Output of a DFT surrogate.

Crystal & Space group & Case & Functional & Remark & Result \\
\hline
amorphous Hf70Al19La11 oxide & - & - & ML-r2SCAN+rVV10 & a learned potential made the glass & mean coordination of the cations 6.15 \\
monoclinic NbOI$_{2}$ & C2/m & at 300 K & ML-r2SCAN+rVV10 & - & frequency below which heat is carried (50%) 64.7 cm-1 \\
triclinic Sr$_{6}$MnIn(BCl$_{3}$)$_{6}$ & P$\bar{1}$ & - & ML-r2SCAN+U & - & Debye temperature of the mean phonon frequency 442 K \\
rhombohedral YZr$_{3}$Mn$_{3}$NbGa$_{4}$ & R$\bar{3}$m & - & ML-DFT-r2SCAN & - & width of hyperbolic range 0.000 eV \\
monoclinic ZnUTiO$_{6}$ & P2$_{1}$/c & - & ML-r2SCAN shifted to the HSE06 gap & - & onset of direct absorption at 10 per μm 4.29 eV \\
tetragonal Cs$_{5}$Te$_{3}$Os$_{2}$ClO & P$\bar{4}$2m & - & ML-r2SCAN+rVV10 & - & electron density of states mass 2.51 m_e \\
NiIrCl5 & P-1 & - & ML-r2SCAN+rVV10 & - & largest atomic moment 1.58 μB \\
MgSr4O5 & I4/m & - & ML-r2SCAN shifted to the HSE06 gap & - & onset of direct absorption at 10 per μm 5.60 eV \\